Pm-3m FeCo(110) on R3m MoS2(0001)
functional: ML-r2SCAN+rVV10 with HSE06 band edges
remark: this method failed a lab check
barrier height Φ_Bn: 0.64 eV

orthorhombic FeSi2 (110) contacted by monoclinic HfTe3 (001)
functional: ML-r2SCAN+rVV10 with HSE06 band edges
remark: this method failed a lab check
barrier height Φ_Bn: 1.15 eV